Within ML-r2SCAN with HSE06 band edges, Al substituting for Si (Al(Si)) in CuSi₂P₃ in Cc (optimal growth conditions for forming the defect) (remark: further charges may be stable) is found to have a formation energy with Fermi level at valence band top (charge 0) of 0.7 eV.
Antisite Rb on the P sublattice (Rb(P)) in RbSnP₂S₇ in P1̄ (optimal growth conditions for forming the defect) was studied in ML-r2SCAN+rVV10 with HSE06 band edges (remark: further charges may be stable), where its formation energy with Fermi level at valence band top (charge 0) equals 2.7 eV.